Estimates for ideal, clean interfaces

formula  theory  remark  W_sep [J/m^2]
CuAlTe2(110) (I-42d) on top of BaMg2P2(0001) (P-3m1)  ML-estimated r²SCAN+rVV10  -  0.63
TiSi2(001) (C49 structure)/Nb(110) interface  ML-estimated r²SCAN+rVV10  this method has passed no lab check, and failed one on pairs that react  4.22
HgIn(01-12) (R-3m) on top of ScAl3(111) (Pm-3m)  ML-estimated r²SCAN+rVV10  -  1.66
ReB2(10−10) (rhenium diboride type)/Cu(001) interface  ML-estimated r²SCAN+rVV10  this method has passed no lab check, and failed one on pairs that react  3.96
P4/mbm Nb3B2(110) on I4/mmm MoSi2(101)  ML-estimated r²SCAN+rVV10  -  4.68
KMgF3(110) (Pm-3m) on top of CaI2(0001) (P-3m1)  ML-estimated r²SCAN+rVV10  -  0.22
Im-3m Ta(110) on P4/mcc TaTe4(110)  ML-estimated r²SCAN+rVV10  -  2.43
CoGa3(001) (P42/mnm) on top of SmSF(001) (P4/nmm)  ML-estimated r²SCAN+rVV10  this method failed a lab check: work of separation  1.28